Values estimated by a neural network:

crystal  symmetry  theory  remark  result
RbDyS$_2$(10-11) (R-3m)/Al$_5$C$_3$N(0001) (P6$_3$/mmc)  -  ML-r2SCAN+rVV10 with HSE06 band edges  4f levels left out  ΔE$_v$ (RbDyS$_2$ relative to Al$_5$C$_3$N) -1.27 eV
Si10H10SeCl5N2  Ibam  ML-r2SCAN+rVV10  -  formation energy from the elements -0.43 eV/atom